# ML estimates for possibly hypothetical materials

ML-r2SCAN meta-GGA gives InAlP2(001) covered by Nb3Pt an interface energy per unit area of 0.31 J/m2.
ML-r2SCAN meta-GGA gives YPd2In (P63/mmc) a bulk modulus B of 107 GPa.